ML-HSE06 with spin–orbit coupling gives the GaAs/Al0.9375In0.0625As heterojunction, coherently strained to (110)-oriented InP (remark: this method failed a lab check) an electron barrier from the first layer into the second of 0.72 eV. ML-HSE06 with spin–orbit coupling predicts that the Ga0.5Al0.5As/Ga0.4375Al0.5625As heterojunction, coherently strained to (001)-oriented In0.25Al0.75As (remark: this method failed a lab check) has an electron barrier from the first layer into the second of -0.01 eV. ML-HSE06 with spin–orbit coupling gives Al0.3125Ga0.6875As/Al0.375Ga0.625As0.75Sb0.25 on InP(001) (remark: this method failed a lab check) an electron barrier from the first layer into the second of 0.15 eV. ML-HSE06 with spin–orbit coupling predicts that Si0.84375Ge0.15625/Si0.9375Sn0.0625 on Si(110) (remark: this method failed a lab check) has an electron barrier from the first layer into the second of -0.13 eV.